Within ML-r2SCAN+rVV10, amorphous Al0.79Hf0.2La0.01O1.6 (remark: a learned potential made the glass) is found to have a per-atom formation energy of -3.35 eV atom⁻¹. amorphous Co0.52Hf0.22P0.26 was studied in ML-r²SCAN (remark: a learned potential made the glass), where its per-atom formation energy equals -0.54 eV atom⁻¹. Within ML-r²SCAN, amorphous Mo38Al21Y32Zr9 (remark: a learned potential made the glass) is found to have a per-atom formation energy of 0.06 eV atom⁻¹. Within ML-r2SCAN+rVV10, amorphous As32Ge29Te39 (remark: a learned potential made the glass) is found to have a per-atom formation energy of 0.09 eV atom⁻¹. amorphous Al0.63Ti0.37O1.685 was studied in ML-r2SCAN+rVV10 (remark: a learned potential made the glass), where its per-atom formation energy equals -3.26 eV atom⁻¹. Within ML-r2SCAN+rVV10, amorphous Ga39Mg28Si22Al11 oxide (remark: a learned potential made the glass) is found to have a per-atom formation energy of -2.61 eV atom⁻¹. Within ML-r2SCAN+rVV10, amorphous Hf0.66Al0.24Si0.1O1.88 (remark: a learned potential made the glass) is found to have a per-atom formation energy of -3.54 eV atom⁻¹. Within ML-r2SCAN+rVV10, amorphous Ge0.67Ca0.19Al0.14O1.74 (remark: a learned potential made the glass) is found to have a per-atom formation energy of -2.19 eV atom⁻¹.